Within ML-r2SCAN, quasi-harmonic to first order, HfPt3Ga2 (Fmm2, orthorhombic) is found to have a mean linear thermal expansion coefficient at 300 K from r2SCAN of 9.9 10⁻⁶/K.

alpha-Rh2As was studied in ML-r2SCAN meta-GGA, where its α_V/3 at 300 K equals 8.2 10⁻⁶/K.

Within ML-r2SCAN meta-GGA, beta-V3S is found to have an α_V/3 at 300 K of 8.5 10⁻⁶/K.

Within ML-r2SCAN, quasi-harmonic to first order, MgTi(BS3)2 (Cm, monoclinic) is found to have a mean linear thermal expansion coefficient at 300 K from r2SCAN of 13.7 10⁻⁶/K.

Within ML-r2SCAN, quasi-harmonic to first order, Hf2Rh5PtSi (Cm, monoclinic) is found to have a mean linear thermal expansion coefficient at 300 K from r2SCAN of 8.1 10⁻⁶/K.

Ti6Nb3In6N5 (P1, triclinic) was studied in ML-r2SCAN meta-GGA, where its α_V/3 at 300 K equals 8.7 10⁻⁶/K.

Within ML-r2SCAN+rVV10, quasi-harmonic to first order, MnTi2Se6 (C2/m, monoclinic) is found to have a mean linear thermal expansion coefficient at 300 K from r2SCAN of 16.0 10⁻⁶/K.

Within ML-r2SCAN, quasi-harmonic to first order, Hf4Bi3B3W2 (P63/mmc, hexagonal) is found to have a mean linear thermal expansion coefficient at 300 K from r2SCAN of 7.6 10⁻⁶/K.

Ho2Cu3ScO6 (P63/mcm, hexagonal) was studied in ML-r2SCAN, quasi-harmonic to first order, where its mean linear thermal expansion coefficient at 300 K from r2SCAN equals 2.8 10⁻⁶/K.

GeSeS3 (P1) was studied in ML-r2SCAN+rVV10, quasi-harmonic to first order, where its mean linear thermal expansion coefficient at 300 K from r2SCAN equals 18.6 10⁻⁶/K.

Within ML-r2SCAN, quasi-harmonic to first order, Fe5Al2C3 (R-3m, rhombohedral) is found to have a mean linear thermal expansion coefficient at 300 K from r2SCAN of 9.0 10⁻⁶/K.

Within ML-r2SCAN, quasi-harmonic to first order, Ta3Nb3Sb2 (C2/m, monoclinic) is found to have a mean linear thermal expansion coefficient at 300 K from r2SCAN of 6.9 10⁻⁶/K.

Rb13Ag2P5 (Cmcm) was studied in ML-r2SCAN, quasi-harmonic to first order, where its mean linear thermal expansion coefficient at 300 K from r2SCAN equals 29.1 10⁻⁶/K.

Cr2C (Pbcn, orthorhombic) was studied in ML-r2SCAN meta-GGA, where its α_V/3 at 300 K equals 7.5 10⁻⁶/K.

Within ML-r2SCAN, quasi-harmonic to first order, ScMn3Bi2P3O18 (Cmc21) is found to have a mean linear thermal expansion coefficient at 300 K from r2SCAN of 5.9 10⁻⁶/K.

Within ML-r2SCAN, quasi-harmonic to first order, RuCo2B4 (Immm, orthorhombic) is found to have a mean linear thermal expansion coefficient at 300 K from r2SCAN of 6.9 10⁻⁶/K.